Ba2Si(OH)8 (P21/c) by ML-r2SCAN shifted to the HSE06 gap => estimated energy difference ΔE (absorption onset minus band gap) 0.371 eV
Na2LiCuPo2At (No. 72) by ML-r2SCAN shifted to the HSE06 gap + SOC => estimated energy difference ΔE (absorption onset minus band gap) 0.118 eV
YAg5Te4 (No. 15) by ML-r2SCAN+rVV10 shifted to the HSE06 gap => estimated energy difference ΔE (absorption onset minus band gap) 0.158 eV
Li4GaOsO6 (No. 5) by ML-r2SCAN shifted to the HSE06 gap => estimated energy difference ΔE (absorption onset minus band gap) 0.101 eV
C10H15N9Ra (No. 2) by ML-r2SCAN+rVV10 shifted to the HSE06 gap => estimated energy difference ΔE (absorption onset minus band gap) 0.059 eV
In(BrO3)3 (No. 148) by ML-r2SCAN+rVV10 shifted to the HSE06 gap => estimated energy difference ΔE (absorption onset minus band gap) 0.153 eV
MnCaTeO6 (No. 14) by ML-r2SCAN+U shifted to the HSE06 gap => estimated energy difference ΔE (absorption onset minus band gap) 0.076 eV
KTl3Be2F8 (No. 164) by ML-r2SCAN shifted to the HSE06 gap => estimated energy difference ΔE (absorption onset minus band gap) 0.093 eV